compound, functional, remark, result
amorphous BaTiO3 on SiGe3, ML-r2SCAN with hybrid band edges, a learned potential made the glass; this method failed a lab check, CBO (BaTiO3 relative to SiGe3) 2.2 eV
film of amorphous Al0.8Zr0.2O2.4 on GaN, ML-r2SCAN with hybrid band edges, a learned potential made the glass; this method failed a lab check, CBO (Al0.8Zr0.2O2.4 relative to GaN) 2.6 eV
film of amorphous Hf0.9Sc0.1O1.95 on Ge, ML-r2SCAN with hybrid band edges, a learned potential made the glass; this method failed a lab check, CBO (Hf0.9Sc0.1O1.95 relative to Ge) 2.7 eV
film of amorphous Si0.6Sm0.4O1.8 on Si3Ge, ML-r2SCAN with hybrid band edges, a learned potential made the glass; this method failed a lab check; 4f levels left out, CBO (Si0.6Sm0.4O1.8 relative to Si3Ge) 2.6 eV